Formula, Symmetry, Functional, Result
Sr2Ru2O7, I41/a, ML-r2SCAN meta-GGA, average linear thermal expansion coefficient at 300 K 7.5 ×10⁻⁶ K⁻¹
lanthanum disilicate, C2/c, "ML-r²SCAN, quasi-harmonic to first order", average linear CTE at 300 K (r2SCAN) 3.7 ×10⁻⁶ K⁻¹
Ge3Sb4Se9S3, R3c, "ML-r²SCAN+rVV10, quasi-harmonic to first order", average linear CTE at 300 K (r2SCAN) 13.1 ×10⁻⁶ K⁻¹
Al16Bi3B8As21, F-43m, ML-r2SCAN meta-GGA, average linear thermal expansion coefficient at 300 K 4.8 ×10⁻⁶ K⁻¹
LaGa5Cu2Rh2Au, P2/c, ML-r²SCAN+rVV10, average linear thermal expansion coefficient at 300 K 12.5 ×10⁻⁶ K⁻¹
Sr2SnC3, P21/m, ML-r2SCAN meta-GGA, average linear thermal expansion coefficient at 300 K 12.0 ×10⁻⁶ K⁻¹
Ca3Ag4Sn2, C2/m, "ML-r²SCAN, quasi-harmonic to first order", average linear CTE at 300 K (r2SCAN) 18.2 ×10⁻⁶ K⁻¹
Sc4Mg3Pt, P4/mmm, "ML-r²SCAN, quasi-harmonic to first order", average linear CTE at 300 K (r2SCAN) 13.1 ×10⁻⁶ K⁻¹